{"compound": "Ge8O7S", "space_group": "P-1, No. 2", "system": "Ga substitutional on Ge", "method": "ML-r2SCAN+rVV10 with HSE06 band edges", "remark": "further charges may be stable", "acceptor level (-1/0) above Ev [eV]": 0.8}
{"compound": "ScTlSiSeS3", "space_group": "P212121, No. 19", "system": "Si on the S site", "method": "ML-r2SCAN+rVV10 with HSE06 band edges", "remark": "further charges may be stable", "acceptor level (-1/0) above Ev [eV]": 1.6}
{"compound": "Mg3SrSiN4", "space_group": "I41/a, No. 88", "system": "Al substitutional on Si", "method": "ML-HSE06", "remark": "further charges may be stable", "acceptor level (-1/0) above Ev [eV]": 0.5}
{"compound": "NdVO4", "space_group": "I41/a", "system": "V on Nd's site", "method": "ML-DD-RSH-CAM", "remark": "further charges may be stable; 4f levels left out", "acceptor level (-1/0) above Ev [eV]": 3.5}
{"compound": "Cu2HgSiTe2S2", "space_group": "C2", "system": "N on Te's site", "method": "ML-r2SCAN with HSE06 band edges", "remark": "further charges may be stable", "acceptor level (-1/0) above Ev [eV]": 0.0}
{"compound": "Sc2BaS4", "space_group": "Cmcm, No. 63", "system": "N substitutional on S", "method": "ML-DD-RSH-CAM", "remark": "further charges may be stable", "acceptor level (-1/0) above Ev [eV]": 0.7}
{"compound": "Ti2MgCaO6", "space_group": "C2/c, No. 15", "system": "Li substitutional on Mg", "method": "ML-HSE06", "remark": "further charges may be stable", "acceptor level (-1/0) above Ev [eV]": 0.9}
{"compound": "CuSCN", "space_group": "P63mc, No. 186", "system": "F substitutional on S", "method": "ML-HSE06", "remark": "further charges may be stable", "acceptor level (-1/0) above Ev [eV]": 1.1}
{"compound": "Ca3GaN3", "space_group": "P21/c", "system": "N vacancy", "method": "ML-HSE06", "remark": "further charges may be stable", "acceptor level (-1/0) above Ev [eV]": 2.9}
{"compound": "Al4C2SeS", "space_group": "I-4, No. 82", "system": "Y substitutional on S", "method": "ML-HSE06", "remark": "further charges may be stable", "acceptor level (-1/0) above Ev [eV]": 1.9}
{"compound": "Al5Si4C4N5", "space_group": "P3m1", "system": "B on C's site", "method": "ML-HSE06", "remark": "further charges may be stable", "acceptor level (-1/0) above Ev [eV]": 0.8}
{"compound": "MnP4", "space_group": "Cc, No. 9", "system": "Ga substitutional on P", "method": "ML-r2SCAN with HSE06 band edges", "remark": "further charges may be stable", "acceptor level (-1/0) above Ev [eV]": 0.5}
{"compound": "MoNSeO7", "space_group": "P21", "system": "O on Se's site", "method": "ML-r2SCAN+rVV10 with HSE06 band edges", "remark": "further charges may be stable", "acceptor level (-1/0) above Ev [eV]": 2.2}
{"compound": "BaZn2As2O8", "space_group": "P21/c, No. 14", "system": "N substitutional on O", "method": "ML-r2SCAN with HSE06 band edges", "remark": "further charges may be stable", "acceptor level (-1/0) above Ev [eV]": 2.9}
{"compound": "InH19C11O8", "space_group": "I-42d", "system": "interstitial O", "method": "ML-HSE06", "remark": "further charges may be stable", "acceptor level (-1/0) above Ev [eV]": 3.4}
{"compound": "AlMgAgF6", "space_group": "P-31c, No. 163", "system": "Mg on the Ag site", "method": "ML-HSE06", "remark": "further charges may be stable", "acceptor level (-1/0) above Ev [eV]": 5.0}
{"compound": "SnZnO2F2", "space_group": "Pmmm, No. 47", "system": "F vacancy", "method": "ML-DD-RSH-CAM", "remark": "further charges may be stable", "acceptor level (-1/0) above Ev [eV]": 5.1}
{"compound": "BAl3P4", "space_group": "P-43m", "system": "N on P's site", "method": "ML-HSE06", "remark": "further charges may be stable", "acceptor level (-1/0) above Ev [eV]": 2.1}
{"compound": "CdCaSe2", "space_group": "R-3m, No. 166", "system": "vanadium substitutional on Cd", "method": "ML-r2SCAN+rVV10 with HSE06 band edges", "remark": "further charges may be stable", "acceptor level (-1/0) above Ev [eV]": 2.2}
{"compound": "HfSrO3", "space_group": "Pnma, No. 62", "system": "Li substitutional on Sr", "method": "ML-r2SCAN with HSE06 band edges", "remark": "further charges may be stable", "acceptor level (-1/0) above Ev [eV]": 0.9}
{"compound": "ZnCd3Se4", "space_group": "P-43m, No. 215", "system": "N substitutional on Se", "method": "ML-r2SCAN+rVV10 with HSE06 band edges", "remark": "further charges may be stable", "acceptor level (-1/0) above Ev [eV]": 0.1}
{"compound": "Pb3Se2S", "space_group": "Pnma", "system": "N on S's site", "method": "ML-r2SCAN+rVV10 with HSE06 band edges", "remark": "further charges may be stable", "acceptor level (-1/0) above Ev [eV]": 0.0}
{"compound": "Sr2MnCrN4", "space_group": "Pmmn", "system": "C on N's site", "method": "ML-r2SCAN with HSE06 band edges", "remark": "further charges may be stable", "acceptor level (-1/0) above Ev [eV]": 0.9}
{"compound": "AlInAg2Se4", "space_group": "I-4, No. 82", "system": "Sn substitutional on In", "method": "ML-DD-RSH-CAM", "remark": "further charges may be stable", "acceptor level (-1/0) above Ev [eV]": 2.0}
{"compound": "Ca4SrP8", "space_group": "C2/m, No. 12", "system": "Mo substitutional on P", "method": "ML-r2SCAN with HSE06 band edges", "remark": "further charges may be stable", "acceptor level (-1/0) above Ev [eV]": 1.4}
{"compound": "Sc2GeS4", "space_group": "Fd-3m, No. 227", "system": "Ho substitutional on Sc", "method": "ML-HSE06", "remark": "further charges may be stable; 4f levels left out", "acceptor level (-1/0) above Ev [eV]": 1.6}
{"compound": "ScAl3N4", "space_group": "Cm", "system": "Mg on Sc's site", "method": "ML-DD-RSH-CAM", "remark": "further charges may be stable", "acceptor level (-1/0) above Ev [eV]": 1.4}
{"compound": "BeCdSe2", "space_group": "Pna21, No. 33", "system": "Li substitutional on Be", "method": "ML-DD-RSH-CAM", "remark": "further charges may be stable", "acceptor level (-1/0) above Ev [eV]": 0.4}
{"compound": "SrTe3", "space_group": "P-421m, No. 113", "system": "N substitutional on Te", "method": "ML-HSE06", "remark": "further charges may be stable", "acceptor level (-1/0) above Ev [eV]": 0.5}
{"compound": "SnCa2O4", "space_group": "Pbam, No. 55", "system": "Sn vacancy", "method": "ML-r2SCAN with HSE06 band edges", "remark": "further charges may be stable", "acceptor level (-1/0) above Ev [eV]": 1.8}
{"compound": "AgGeSbO5", "space_group": "C2/c, No. 15", "system": "Si substitutional on Sb", "method": "ML-r2SCAN with HSE06 band edges", "remark": "further charges may be stable", "acceptor level (-1/0) above Ev [eV]": 1.2}
{"compound": "BiY13BaK12S25", "space_group": "P1, No. 1", "system": "Ba vacancy", "method": "ML-DD-RSH-CAM", "remark": "further charges may be stable", "acceptor level (-1/0) above Ev [eV]": 0.9}